Machine-learning estimates, not calculations

Calculations on cubic GdSb(100) with a trigonal Ti₃O(10-10) overlayer with ML-r²SCAN+rVV10 yield a work of separation of 2.6 J/m². Calculations on Fddd TiSi2(010) on P63/mmc Co(10-10) with ML-r²SCAN+rVV10 yield a work of separation of 4.3 J/m².